Machine-learning estimates, not calculations

At the ML-predicted HSE06 level, the first-neighbour pair formed by interstitial Cr and As on the Ge sublattice in diamond-cubic Ge (Fd-3m) (remark: shallow levels aren't counted) shows a transition level above valence band (+1/0) of 0.72 eV.
According to ML-estimated HSE06, the As_O substitutional defect adjacent to C on the O sublattice in orthorhombic Si2N2O (remark: shallow levels aren't counted) has a -1/-2 level relative to the VBM of 4.12 eV.
According to ML-estimated HSE06, a nearest-neighbor pair of zirconium in place of one magnesium atom and a beryllium atom occupying a magnesium site in MgO (Fm-3m) (remark: shallow levels aren't counted) has a ε(0/-1) − E_V of 6.25 eV.
At the ML-estimated HSE06 level, the In_Hf-Cr_i pair in HfZrO4 (Pc) (an ordered alloy) (remark: shallow levels aren't counted) shows a E(+2/+1) − E_VBM of 2.36 eV.
According to surrogate HSE06, Nb at an Al site paired with Si in place of one N atom in wurtzite AlN (remark: shallow levels aren't counted) has a +4/+3 charge-state transition energy above the VBM of 0.57 eV.
According to ML-predicted HSE06, interstitial Mn next to interstitial N in bixbyite Y2O3 (remark: shallow levels aren't counted) has a thermodynamic +1/0 level above the valence band of 2.99 eV.
According to ML-estimated HSE06, Be replacing a Si atom beside Au on the C site in 4H-SiC (remark: shallow levels aren't counted) has a ε(-1/-2) above the valence band maximum of 2.14 eV.
At the surrogate HSE06 level, the first-neighbour pair formed by P substituting for O and the Ni interstitial in monoclinic HfO2 (remark: shallow levels aren't counted) shows a transition level above valence band (+8/+7) of 0.29 eV.
At the surrogate HSE06 level, the Na_i-Na_i complex in sapphire (Al2O3) (remark: shallow levels aren't counted) shows a transition level above valence band (+2/0) of 6.84 eV.
According to ML-HSE06, Ca on Si's site next to P on Zr's site in ZrSiO4 (I41/amd) (remark: shallow levels aren't counted) has a ε(+1/0) above the valence band maximum of 1.61 eV.
According to ML-estimated HSE06, the Na_Ge-S_O complex in rutile GeO2 (remark: shallow levels aren't counted) has a transition level above valence band (+2/+1) of 1.36 eV.
At the surrogate HSE06 level, one H atom in an interstitial position adjacent to a single B atom replacing C in diamond (remark: shallow levels aren't counted) shows a ε(0/-1) above the valence band maximum of 3.82 eV.
According to ML-estimated HSE06, the first-neighbour pair formed by Zr occupying one Zn site and Mg occupying one Zn site in zinc-blende ZnSe (remark: shallow levels aren't counted) has a E(+2/+1) − E_VBM of 1.85 eV.
At the ML-HSE06 level, Au on the Si site paired with substitutional O on the Si sublattice in diamond cubic Si (Fd-3m) (remark: shallow levels aren't counted) shows an energy of the +1/0 transition above the valence band top of 0.52 eV.
At the surrogate HSE06 level, interstitial Na and the Cu_Ti substitutional defect side by side in anatase TiO2 (I41/amd) (remark: shallow levels aren't counted) shows a ε(+1/0) above the valence band maximum of 0.9 eV.
At the surrogate HSE06 level, the Lu_In-O_i pair in bixbyite In2O3 (Ia-3) (remark: shallow levels aren't counted) shows a location of ε(+1/0) above the valence band edge of 0.97 eV.